{"compound": "wurtzite-derived Mg2PN3 (100)/tetragonal Bi2O2Se (103) junction", "method": "ML-r²SCAN+rVV10", "remark": "this method failed a lab check", "work of separation [J/m2]": 1.04}
{"compound": "NbAlO4", "space_group": "Pbcn", "system": "Al vacancy hopping, ion charge: 3, path: the easiest", "method": "ML-HSE06 on a learned potential's paths", "barrier height for migration [eV]": 1.75}
{"compound": "orthorhombic Ti6Ge5 (110)/cubic TaIr3 (100) junction", "method": "ML-r²SCAN+rVV10", "remark": "this method failed a lab check", "work of separation [J/m2]": 5.16}
{"compound": "Cu8Si3Hg3Se12S", "space_group": "Pmn21", "system": "vacant Cu site (VCu), in the growth that favours it most", "method": "ML-r²SCAN with HSE06 band edges", "remark": "further charges may be stable", "formation energy with the Fermi level at midgap [eV]": 0.14}
{"compound": "Pb3PtLa6O2", "space_group": "C2/m", "method": "ML-r²SCAN+rVV10", "bulk modulus B [GPa]": 63}
{"compound": "Sn (101)–1L-SnO interface", "method": "ML-r²SCAN+rVV10", "rigid work of separation [J/m2]": 0.34}
{"compound": "junction between GaAs and InAlAs (In content 81.25%), coherently strained to (001)-oriented GaSb", "method": "ML-HSE06 + SOC", "remark": "this method failed a lab check", "barrier height for electrons going from GaAs to In0.8125Al0.1875As [eV]": 0.06}
{"compound": "Ag2CaSe2", "space_group": "C2/m", "method": "ML-DFT-r2SCAN", "average electron effective mass [m₀]": 0.191}
{"compound": "tetragonal AlGaAs2 (100) [zincblende (110)] covered by tetragonal TiAl3 (101)", "method": "ML-r²SCAN+rVV10 with HSE06 band edges", "remark": "this method failed a lab check", "ΦBn [eV]": 0.83}
{"compound": "a-Al0.61Si0.39O1.11N0.39", "method": "an ML model of a learned potential", "mass density [g/cm3]": 2.81}
{"compound": "Fm-3m Co(100) on I-42d CuPN2(101)", "method": "ML-r²SCAN+rVV10 with HSE06 band edges", "remark": "this method failed a lab check", "ΦBn [eV]": 2.08}
{"compound": "Au2Cu2Mg3LuTm", "space_group": "R-3m", "method": "ML-DFT-r2SCAN", "shear modulus [GPa]": 30.5}